Approximate values from a learned model for known or invented materials (not first-principles results).

[ML-r2SCAN] monoclinic C₉H₁₆O₅(11-2) surface (P2₁): E_vac − E_VBM = 6.04 eV
[ML-r2SCAN] SrLaTi2O6 (Pmn21): formation energy = -3.50 eV per atom
[ML-r2SCAN+rVV10] SrReCl6 (C2): B0 = 17.2 GPa
[ML-r2SCAN+rVV10] amorphous Mo37Si35C28 at 2.169 g/cm³ (remark: a learned potential made the glass): Young's modulus = 175 GPa
[ML-r2SCAN] crystalline MoAlC2 on amorphous Al2O3 (remark: a learned potential made the glass): unrelaxed W_sep = 2.01 J/m^2
[ML-r2SCAN] tetragonal Mg₃Zr₂₄Sb₂Pd₅ (P-4n2): plasma frequency ωp = 1.70 eV
[ML-r2SCAN] orthorhombic Cu₂CdSnSeS₃ (Pmc2₁), temperature: 300: isotope-pure κph at room temperature, averaged over directions (BTE, r2SCAN) = 4.9 W m-1 K-1
[ML-r2SCAN with hybrid band edges] amorphous AlDyO3 on 4H-SiC (remark: a learned potential made the glass; this method failed a lab check; 4f levels left out): CBO (AlDyO₃ relative to 4H-SiC) = 0.65 eV
[ML-r2SCAN] tetragonal SrCaFeO₃Cl (P4/nmm): B0 = 76 GPa
[ML-r2SCAN] tetragonal LaSc₅Ag₄ (P4/mmm), interchange of one La atom and one Sc atom, charge: 0: energy cost of swapping two nearby atoms = 0.18 eV
[ML-r2SCAN with HSE06's shift] amorphous Hf₃₅.₈Si₁.₅Ti₁.₂O₃₀.₈N₃₀.₈ (remark: a learned potential made the glass; this method failed a lab check): predicted Eg (Tauc) = 3.18 eV
[ML-r2SCAN] VNi2Ga on Si(110), with segregated Ge: γ_int = 0.20 J/m^2